Estimates, from a fitted model

# ML-estimated fundamental gap [eV]; ML-estimated linear coefficient of thermal expansion [×10⁻⁶ K⁻¹]
Ba0.94Sr0.06ErCuS3: 2.38 14
Br6K2Pd: 1.60 41
Li0.95Sc0.05B3: 1.40 11
KHgSiSe3: 2.28 23
Zn0.92Co0.08S: 3.20 7.9
CsSmSiSe4: 2.66 19
Ba7H12Br2: 3.51 19
Cd0.05Mg0.95OP0.04: 6.11 12
ZnS0.9O0.1: 3.21 7.4
KHSe: 3.71 29
CuInS0.57Se1.43: 1.10 9
GaSb0.23As0.77: 0.93 6.3
LaNb3O9: 3.39 8
Mg0.9Be0.1O: 7.65 11
V0.01Ti0.99BrO: 1.97 16
YGa3N4 (P63mc): 3.22 5.5